| Formula | Space group | Case | Method | Remark | Result |
|---|---|---|---|---|---|
| Gd2BiNb2 | I4/mmm | neutral Gd vacancy, Gd-rich | ML-r2SCAN meta-GGA | - | formation energy E_f 2.53 eV |
| Al2ZrSi | No. 119 | - | ML-r2SCAN meta-GGA | - | modulus of rigidity (G) 94 GPa |
| amorphous Zn0.6Ti0.4O1.02N0.25 on monolayer WS2 | - | - | ML-r²SCAN with hybrid band edges | a learned potential made the glass; this method failed a lab check | barrier height for electrons going from WS2 to Zn0.6Ti0.4O1.02N0.25 1.11 eV |
| Pt13FeInMnSc2 | No. 6 | - | ML-r2SCAN meta-GGA | - | E_form -0.71 eV per atom |